Estimates for ideal, clean interfaces

compound	theory	work of separation [J/m²]
I41/amd Mo2N(001) on Fm-3m ThSe(100)	ML-r²SCAN+rVV10	2.1
I-4 ZnGa2Se4(100) on R-3m CdCN2(01-12)	ML-r²SCAN+rVV10	0.2